Estimates, from a fitted model

ML-estimated band gap [eV]
Sb0.97Ga0.03Cl3O9 is 4.65
Na4MgSi1.9Sn0.1Se6 is 2.76
ZnAlCrSe4 is 1.68
AgBiO2 is 2.15
Sr4NiO6 is 1.47
CoAg2GeSe4 is 1.23
Ba2CeLi2Se5 is 1.95
TaCl3S is 2.28
RbMnBi0.85Sb0.15 is 0.38
Na0.11Cu1.89MnSnS4 is 1.58
Sr4Pr3EuO10 (Cm) is 3.34
K4PbF6 is 5.71
Ca0.2Sr0.8Te is 3.43
Ca3Si0.25Ge0.75O (Imma) is 0.82
Be2PbO4 is 2.76
Ba3BAsS7 (Pnma) is 2.63
CsPr2Ag2.8Cu0.2Te5 is 1.17
CaGeN2 is 3.71
CsCe2Li3Te5 is 1.57
Mg3GeSe3S is 2.41
KLaGeSe4 is 2.46
LiGaCo4S8 is 0.80
LaNb0.75Ta0.25O4 (C2/c) is 4.15
TlInSb2Se5 is 1.15